Machine-learning estimates, not calculations

tetragonal ZnGeAs2(100)/cubic NaCl(100) junction; ML-r2SCAN+rVV10; work of separation: 0.2 J/m²
cubic Mo3Ga(110)/cubic Nb3Pt(100) junction; ML-r2SCAN+rVV10; work of separation: 5.24 J/m²
Fm-3m Rh(111) on Cmm2 V2MoO8(010); ML-r2SCAN+rVV10 (remark: this method failed a lab check: work of separation); work of separation: 1.79 J/m²
hexagonal PtSn(10-11)/hexagonal YSi2(10-10) junction; ML-r2SCAN+rVV10; work of separation: 2.67 J/m²
orthorhombic Nb2B3(010)/hexagonal Mo2GaC(0001) junction; ML-r2SCAN+rVV10; work of separation: 4.94 J/m²
B2 TbZn(111)/hexagonal Cr2AlC(0001) junction; ML-r2SCAN+rVV10; work of separation: 3.67 J/m²
F-43m ZnTe(110) on Pa-3 RuSe2(100); ML-r2SCAN+rVV10; work of separation: 0.73 J/m²
cubic Mo3Ge(100)/trirutile-type Bi2MgO6(100) junction; ML-r2SCAN+rVV10 (remark: this method failed a lab check: work of separation); work of separation: 5.14 J/m²
Sr(111) coating on TaN(11−20) (ε-TaN type); ML-r2SCAN+rVV10 (remark: this method has passed no lab check, and failed one on pairs that react); work of separation: 1.94 J/m²
tetragonal PrSF(001)/orthorhombic YCuS2(100) junction; ML-r2SCAN+rVV10; work of separation: 0.78 J/m²
monoclinic Ni3Sn4(100)/D0a Cu3Al(001) junction; ML-r2SCAN+rVV10; work of separation: 2.81 J/m²
face-centered cubic Au(100)/cubic ScAl3(100) junction; ML-r2SCAN+rVV10; work of separation: 3.45 J/m²
cubic CsF(110)/cubic SrZrO3(110) junction; ML-r2SCAN+rVV10; work of separation: 0.78 J/m²
tetragonal V8N(100)/cubic SnF3(100) junction; ML-r2SCAN+rVV10 (remark: this method failed a lab check: work of separation); work of separation: 2.76 J/m²
cubic Laves phase LuIr2(100)/orthorhombic GeSe(001) junction; ML-r2SCAN+rVV10 (remark: this method failed a lab check: work of separation); work of separation: 2.22 J/m²
tetragonal Ta2Si(101)/full-Heusler Co2FeAl(100) junction; ML-r2SCAN+rVV10; work of separation: 4.53 J/m²